# Surrogate-model predictions for materials that may not exist

Mn₃CaSe₄ (space group P4̄3m) / ML-r²SCAN+U+rVV10 and HSE06 / static ε_r 7.1
Pm-3n Mo3Si(100) on F-43m YPtSb(100) / ML-r²SCAN+rVV10 with HSE06 band edges (remark: this method failed a lab check) / Φ_Bn 0.74 eV
YSc₀.₂₅In₀.₇₅O₃/Sr₀.₅Pb₀.₅Sn₀.₇₅Ge₀.₂₅O₃ heterojunction grown on K₀.₅Na₀.₅TaO₃(001) / an ML model of a dielectric-dependent hybrid+SOC (remark: this method failed a lab check) / valence band lineup (first layer measured from the second layer) -0.40 eV
BaF₂(110)–La(111) interface / ML-r²SCAN+rVV10 with HSE06 band edges / Φ_Bn 1.80 eV
a-Al₂O₃ covered by crystalline Mo₃TiN₄ / ML-DFT (r2SCAN) (remark: a learned potential made the glass; this method failed a lab check) / gate electrode EWF 3.62 eV
amorphous Nb97Au3 oxide / ML-r²SCAN+rVV10 (remark: a learned potential made the glass) / formation energy relative to the pure elements -2.80 eV/atom
SrTi₀.₂₅Hf₀.₇₅O₃/Sr₀.₅Ba₀.₅ZrO₃ heterojunction grown on SrZr₀.₅Sn₀.₅O₃(001) / an ML model of a dielectric-dependent hybrid+SOC (remark: this method failed a lab check) / valence band lineup (first layer measured from the second layer) 0.18 eV
Zr9PO20 (space group P1) / ML-r²SCAN+U (remark: without LO-TO splitting) / highest-frequency Γ mode without LO–TO splitting 904 cm-1
HfTiAl4C5 (space group C2/m) / ML-DFT (r2SCAN) / bulk resistivity at room temperature 50 μΩ·cm
P (space group R-3m), dilute Ag solute / ML-r²SCAN+rVV10 / solution energy relative to the elemental solute 1.23 eV
Ta₃Ga₄N₉ (110) surface (space group I4̄3m) / ML-r²SCAN+rVV10 / ionisation energy 5.55 eV
Hf₂SnO₆ (space group P2₁/c) / ML-DFT (r2SCAN) / hole effective mass 3.8 m₀
Pd3GeS8 (space group R-3m) / ML-hybrid DFT (HSE06) / predicted band gap 0.93 eV
a-Ge₀.₀₃As₀.₀₈Te₀.₈₉ / an ML model of a learned potential / density 5.74 g cm⁻³
Zr₄TiGeO₁₂ (space group P2₁/c) / ML-hybrid DFT (HSE06) / predicted band gap 4.62 eV
monolayer WSSe (Se side down) on Ag(100) / ML-r²SCAN+rVV10 / unrelaxed work of separation W_sep 0.66 J/m2
Ba3ZnW2O9 (space group C2) / ML-r²SCAN+U / E_f -2.66 eV/atom
MgZnTe2 (space group Cm), Te vacancy / ML-DD-RSH-CAM (remark: further charges may be stable) / charge-state transition level (0/-) referenced to the VBM 2.41 eV
InSb(110)/Ba₂SnO₄(001) junction / ML-r²SCAN+rVV10 with HSE06 band edges / valence band lineup (film measured from the substrate) 2.42 eV
ZrVSi (001) surface (space group Pnma) / ML-DFT (r2SCAN) / surface energy 2.45 J/m2
MgTe₀.₀₆₂₅Se₀.₉₃₇₅/Al₀.₅₆₂₅In₀.₄₃₇₅As heterojunction grown on GaAs(001) / ML-HSE06+SOC (remark: this method failed a lab check) / valence band lineup (first layer measured from the second layer) -1.28 eV
amorphous Si62Ta25Al13 oxynitride with 26% N / ML-DFT (r2SCAN) (remark: a learned potential made the glass) / energy of formation (E_form) -2.36 eV/atom
Mg₇Sb₈O₂₄ (space group Pm3̄m), neutral O vacancy, O-rich / ML-DFT (r2SCAN) / E_form 1.79 eV
Mn3AlC (space group Pm-3m), (210) surface / ML-DFT (r2SCAN) / electron work function 4.20 eV